Values estimated by a neural network for possibly hypothetical materials (not calculations)

With ML-r²SCAN+rVV10, we obtain for amorphous Mo50Si50 oxide (remark: a learned potential made the glass) a mean bond length of 1.772 Å.